- CuGeTe2 in P-1, (100) surface: ML-r2SCAN+rVV10 ionization potential (IP) 4.81 eV
- SbTe2 in P21, at 300 K: ML-r2SCAN+rVV10 isotopically pure lattice thermal conductivity 0.79 W/m-K
- Cu2 Pb3 Sn3 Zn2 in Imma, no. 74, (110) facet: ML-r2SCAN meta-GGA electron work function 4.09 eV
- KTaO3/Ba0.5Sr0.5TiO3, coherently strained to (001)-oriented Ca0.5Pb0.5HfO3: an ML model of a dielectric-dependent hybrid with spin–orbit coupling (remark: this method failed a lab check) conduction band discontinuity ΔE_c (positive if higher in Ba0.5Sr0.5TiO3) -0.16 eV
- aluminium (Al) in Fm-3m, no. 225, dilute Y solute: ML-r2SCAN meta-GGA heat of solution with respect to the pure elemental solute -0.67 eV
- Ag1 S2 Tm1 in P2_12_12_1, no. 19, Br(S), under the most favorable growth conditions for the defect: ML-r2SCAN with HSE06 band edges (remark: further charges may be stable) formation energy (E_F = E_g/2) 1.03 eV
- Cu3 Ga9 O16 in P-1, no. 2, (-111) facet: ML-r2SCAN+U+rVV10 surface formation energy 1.25 J/m2
- Ag1 Cd2 K3 Se8 Si2 in Pc, no. 7: ML-HSE06 hybrid DFT predicted E_g 2.77 eV
- O6 Rh1 Sr1 Y2 in P2_1/c, no. 14, (100) facet: ML-r2SCAN meta-GGA ionization potential (IP) 3.13 eV
- Se1 V1 Zr1 in C2/m, no. 12: ML-HSE06 hybrid DFT predicted E_g 0.00 eV
- LaYO3/YScO3, coherently strained to (001)-oriented SrSnO3: an ML model of a dielectric-dependent hybrid with spin–orbit coupling (remark: this method failed a lab check) conduction band discontinuity ΔE_c (positive if higher in YScO3) -0.38 eV
- Cr1 Er3 S6 in Pnnm, no. 58, 300 K: ML-r2SCAN meta-GGA isotopically pure lattice thermal conductivity 2.74 W/m-K